Approximate values from a learned model for known or invented materials (not first-principles results)

According to ML-r2SCAN+rVV10, antiferroelectric lead zirconate (100) deposited on orthorhombic antimony selenide (100) (remark: this method failed a lab check) has a work of interfacial separation of 0.41 J m⁻².
According to ML-r2SCAN+rVV10, face-centered cubic aluminum(110) deposited on hexagonal molybdenum phosphide (10-11) (remark: this method failed a lab check) has a work of interfacial separation of 3.05 J m⁻².
According to ML-r2SCAN+rVV10, P-62m CaP(10-10) on P4/nmm SnO(001) (remark: this method failed a lab check) has a work of interfacial separation of 0.63 J m⁻².
At the ML-r2SCAN+rVV10 level, anti-K2NiF4-type Ca4Bi2O(001) deposited on tetragonal scandium phosphate (100) (remark: this method failed a lab check) shows a work of interfacial separation of 0.69 J m⁻².
At the ML-r2SCAN+rVV10 level, Fm-3m Na2Te(111) on Pnna GeAsSe(001) (remark: this method failed a lab check) shows a work of interfacial separation of 0.24 J m⁻².
At the ML-r2SCAN+rVV10 level, hexagonal tantalum disulfide (0001) deposited on cubic zinc telluride (100) (remark: this method failed a lab check) shows a work of interfacial separation of 0.39 J m⁻².
According to ML-r2SCAN+rVV10, Fm-3m TbAs(100) on F-43m BeTe(110) (remark: this method failed a lab check) has a work of interfacial separation of 0.38 J m⁻².
According to ML-r2SCAN+rVV10, P21/m ZrTe3(10-1) on Fm-3m MnO(100) (remark: this method failed a lab check) has a work of interfacial separation of 0.54 J m⁻².
At the ML-r2SCAN+rVV10 level, cubic iron(110) deposited on β-Ta2N(11-2-1), coincidence cell 2 (remark: this method failed a lab check) shows a work of interfacial separation of 4.40 J m⁻².
At the ML-r2SCAN+rVV10 level, face-centered cubic aluminum(100) deposited on cubic LuMg(100) (remark: this method failed a lab check) shows a work of interfacial separation of 2.65 J m⁻².
At the ML-r2SCAN+rVV10 level, ζ-Fe2N-type ditungsten carbide (010) deposited on orthorhombic Bi2TeO6(110) (remark: this method failed a lab check) shows a work of interfacial separation of 3.77 J m⁻².
At the ML-r2SCAN+rVV10 level, Pnma GdAlO3(110) on P63/mmc YCuO2(11-20), fit 2 (remark: this method failed a lab check) shows a work of interfacial separation of 1.86 J m⁻².